Machine-learning estimates, not calculations

Calculations on P63/mmc Mg(0001) on Pm-3m RuAl(111) with ML-predicted r2SCAN+rVV10 yield an ideal work of separation of 3.28 J/m2.
Calculations on Pbcn CaNb2O6(100) on F-43m GaAs(110) with ML-predicted r2SCAN+rVV10 yield an ideal work of separation of 0.42 J/m2.
With ML-predicted r2SCAN+rVV10, we obtain for Mg₃NF₃ (100) [Pm3̄m] deposited on NdOCl (001) [P4/nmm] an ideal work of separation of 0.54 J/m2.
Calculations on LaSb (100) [Fm3̄m] deposited on GeAsSe (001) [Pnna] with ML-predicted r2SCAN+rVV10 (remark: this method failed a lab check: work of separation) yield an ideal work of separation of 0.43 J/m2.
Calculations on Pd₂B (110) [Pnnm] deposited on Ba₂ZnN₂ (110) [I4/mmm] with ML-predicted r2SCAN+rVV10 (remark: this method failed a lab check: work of separation) yield an ideal work of separation of 1.46 J/m2.
With ML-predicted r2SCAN+rVV10, we obtain for YPt₂ (111) [Fd3̄m] deposited on WS₂ (0001) [P6₃/mmc] (remark: this method failed a lab check: work of separation) an ideal work of separation of 1.37 J/m2.
Calculations on I4/m Hf5Te4(100) on I4/mmm Hf3Te2(001) with ML-predicted r2SCAN+rVV10 yield an ideal work of separation of 0.39 J/m2.
With ML-predicted r2SCAN+rVV10, we obtain for RuAl (100) [Pm3̄m] deposited on Ta₄N₅ (001) [I4/m] an ideal work of separation of 5.82 J/m2.
Calculations on R-3c Zr3O(11-23) on I-42m Cu2CdSnTe4(001) with ML-predicted r2SCAN+rVV10 (remark: this method failed a lab check: work of separation) yield an ideal work of separation of 2.39 J/m2.
Calculations on Ag₃Sn (100) [Pmmn] deposited on Ti₃SiC₂ (0001) [P6₃/mmc] with ML-predicted r2SCAN+rVV10 yield an ideal work of separation of 3.62 J/m2.
Calculations on ThIr₅ (101̄0) [P6/mmm] deposited on SrGeTeO₆ (112̄0) [P312] with ML-predicted r2SCAN+rVV10 (remark: this method failed a lab check: work of separation) yield an ideal work of separation of 3.56 J/m2.
With ML-predicted r2SCAN+rVV10, we obtain for TaTe₂ (201̄) [C2/m] deposited on NbPd₃ (101) [I4/mmm] an ideal work of separation of 2.15 J/m2.
With ML-predicted r2SCAN+rVV10, we obtain for the Sr-terminated SrVO₃ (001)–Cu₃Au (111) interface (remark: this method has passed no lab check, and failed one on pairs that react) an ideal work of separation of 1.09 J/m2.
Calculations on R-3m CaCN2(01-12) on C2/m SrBi2O4(100) with ML-predicted r2SCAN+rVV10 yield an ideal work of separation of 0.37 J/m2.
With ML-predicted r2SCAN+rVV10, we obtain for Ca(001) on W2C(101) (ζ-Fe2N structure) (remark: this method has passed no lab check, and failed one on pairs that react) an ideal work of separation of 2.34 J/m2.
With ML-predicted r2SCAN+rVV10, we obtain for Re(0001) on WO3(−101) (monoclinic tungsten trioxide structure) (remark: this method failed a lab check: a work of adhesion's change between two substrates) an ideal work of separation of 1.01 J/m2.